Machine-learning estimates, not calculations

compound & system & theory & binding energy for neutral defects (energy released on pairing) [eV] \\
\hline
ferroelectric orthorhombic hafnium oxide & iodine–tungsten defect pair (I_O–W_Hf) & ML-DFT-HSE06 & 1.6 \\